Values estimated by a neural network for materials that may not exist.

With ML-r2SCAN+rVV10, we obtain for monoclinic Ge2 La6 Si1 Te3 in C2/m a formation energy per atom of -1.4 eV per atom.

With ML-r2SCAN with HSE06's shift, we obtain for amorphous silicon-arsenic-tellurium-selenium (5 at.% Si, 26 at.% As, 42 at.% Te and 27 at.% Se) (remark: a learned potential made the glass; this method failed a lab check) an estimated optical band gap (Tauc) of 0.9 eV.

With ML-r2SCAN+rVV10 with HSE06 band edges, we obtain for a film of Sn(101) on Bi$_2$In$_4$S$_9$(001) (remark: this method failed a lab check) an n-type SBH of 0.6 eV.

With ML-r2SCAN+rVV10 with HSE06 band edges, we obtain for the Os(10$\bar{1}$0)/ML SnO contact (remark: this method failed a lab check) an n-type SBH of 2.0 eV.

Calculations on Ba2Rh4InSn3 in P-4m2 with ML-r²SCAN yield an estimated E$_{gap}$ of 0.0 eV.

With ML-HSE, we obtain for monoclinic S6 Tl2 U2 Zr1 in C2/m an estimated E$_{gap}$ of 0.4 eV.

Calculations on Ge(001) contacted by HfOs with ML-r²SCAN yield an interfacial energy σ of 1.1 J m⁻².

Calculations on a LaOF(001)/tetragonal ZrO$_2$(001) heterostructure with ML-r2SCAN+rVV10 with HSE06 band edges yield a valence band offset ΔE$_v$ (positive if lower in ZrO$_2$) of 0.9 eV.

With ML-DD-RSH-CAM, we obtain for Li on Mg's site in MgGeO3 in Cmcm (remark: further charges may be stable) a charge-state transition level (0/-) referenced to the VBM of 2.0 eV.

With ML-HSE, we obtain for triclinic Eu1 K1 O12 P4 in P$\bar{1}$ an estimated E$_{gap}$ of 3.6 eV.

With ML-r2SCAN+rVV10 with HSE06 band edges, we obtain for a film of Cu(110) on SiO$_2$(100) [I$\bar{4}$2d] (remark: this method failed a lab check) an n-type SBH of 3.4 eV.

Calculations on rhombohedral As3 B1 Mo2 S8 in R$\bar{3}$m with ML-HSE yield an estimated E$_{gap}$ of 1.4 eV.